## Ca8GaSn2 (C2/m)
ML-r²SCAN results
formation energy: -0.5 eV per atom

## Sc8Ni2Ru (C2/m)
ML-r²SCAN results
formation energy: -0.3 eV per atom